Surrogate-model predictions

Task: estimate the ML-predicted r2SCAN+rVV10 result for the NiSb(0001)/Hf<sub>3</sub>Al<sub>3</sub>C<sub>5</sub>(0001) interface.
Answer: work of separation (WoS) 3.58 J/m²

Q: What does ML-predicted r2SCAN+rVV10 give for the PdTe(10-10)/NiSb<sub>2</sub>(110) interface?
A: The work of separation (WoS) is 1.25 J/m².

Q: What does ML-predicted r2SCAN+rVV10 give for Fm-3m Cu(110) on R-3m KPrS2(10-14) (remark: this method failed a lab check: work of separation)?
A: The work of separation (WoS) is 0.99 J/m².

Task: estimate the ML-predicted r2SCAN+rVV10 result for the CrO<sub>2</sub>(100)/Ba<sub>2</sub>ZnBi<sub>2</sub>(110) interface (remark: this method failed a lab check: work of separation).
Answer: work of separation (WoS) 1.31 J/m²

Task: estimate the ML-predicted r2SCAN+rVV10 result for the AlInAs<sub>2</sub>(001) [zincblende (100)]/cubic CuI(100) interface.
Answer: work of separation (WoS) 1.09 J/m²

Q: What does ML-predicted r2SCAN+rVV10 give for an AgMg(110)/Ti-terminated Ti<sub>5</sub>Si<sub>3</sub>(0001) stack (remark: this method has passed no lab check, and failed one on pairs that react)?
A: The interfacial cleavage energy is 2.34 J/m².

Q: What does ML-predicted r2SCAN+rVV10 give for the YbIn(110)/ScAuSn(110) interface (remark: this method failed a lab check: work of separation)?
A: The work of separation (WoS) is 2.29 J/m².

Task: estimate the ML-predicted r2SCAN+rVV10 result for the Pd<sub>2</sub>Ge(10-10)/HfN(100) interface.
Answer: work of separation (WoS) 2.71 J/m²

Q: What does ML-predicted r2SCAN+rVV10 give for the TlAgTe(100)/BaCu<sub>4</sub>S<sub>3</sub>(010) interface?
A: The work of separation (WoS) is 0.56 J/m².

Task: estimate the ML-predicted r2SCAN+rVV10 result for the Sb<sub>2</sub>Se<sub>3</sub>(101)/AlP(110) interface.
Answer: work of separation (WoS) 0.88 J/m²

Task: estimate the ML-predicted r2SCAN+rVV10 result for the CaTiO<sub>3</sub>(010)/Mg<sub>3</sub>Sb<sub>2</sub>(0001) interface.
Answer: work of separation (WoS) 1.4 J/m²

Task: estimate the ML-predicted r2SCAN+rVV10 result for R-3 Pd20Te7(11-20) on Fm-3m PbTe(110) (remark: this method failed a lab check: work of separation).
Answer: work of separation (WoS) 1.17 J/m²

Task: estimate the ML-predicted r2SCAN+rVV10 result for the YZn(100)/Ta(110) interface.
Answer: work of separation (WoS) 3.41 J/m²

Task: estimate the ML-predicted r2SCAN+rVV10 result for the Ni<sub>3</sub>P(110)/Rh(111) interface.
Answer: work of separation (WoS) 3.51 J/m²

Q: What does ML-predicted r2SCAN+rVV10 give for P63/mmc Re(10-10) on P63/mmc LaSeF(10-10) (remark: this method failed a lab check: work of separation)?
A: The work of separation (WoS) is 0.6 J/m².

Q: What does ML-predicted r2SCAN+rVV10 give for an Ag(111)/YTaO<sub>4</sub>(−111) stack (remark: this method failed a lab check: a work of adhesion's change between two substrates)?
A: The interfacial cleavage energy is 0.6 J/m².

Q: What does ML-predicted r2SCAN+rVV10 give for P63/mmc Ti2AlN(0001) on P6/mmm SrPd5(10-10)?
A: The work of separation (WoS) is 4.98 J/m².

Q: What does ML-predicted r2SCAN+rVV10 give for the ThP(100)/ZrN(100) interface?
A: The work of separation (WoS) is 1.26 J/m².

Q: What does ML-predicted r2SCAN+rVV10 give for Ni(001) on Sr-ended SrSnO3(010) (orthorhombic perovskite structure) (remark: this method failed a lab check: a work of adhesion's change between two substrates)?
A: The interfacial cleavage energy is 1.27 J/m².

Task: estimate the ML-predicted r2SCAN+rVV10 result for the cubic CsPbBr<sub>3</sub>(100)/Cu<sub>2</sub>O(110) interface.
Answer: work of separation (WoS) 1.03 J/m²

Q: What does ML-predicted r2SCAN+rVV10 give for the MoN(11-20)/TlBr(110) interface (remark: this method failed a lab check: work of separation)?
A: The work of separation (WoS) is 1.2 J/m².

Task: estimate the ML-predicted r2SCAN+rVV10 result for the Pd<sub>2</sub>B(010)/monoclinic ZrO<sub>2</sub>(110) interface (remark: this method failed a lab check: work of separation).
Answer: work of separation (WoS) 1.12 J/m²

Q: What does ML-predicted r2SCAN+rVV10 give for Pna21 CdP2(100) on Pm-3m KTaO3(110)?
A: The work of separation (WoS) is 0.86 J/m².

Task: estimate the ML-predicted r2SCAN+rVV10 result for the BaAg<sub>5</sub>(0001)/ScAlO<sub>3</sub>(110) interface (remark: this method failed a lab check: work of separation).
Answer: work of separation (WoS) 1.13 J/m²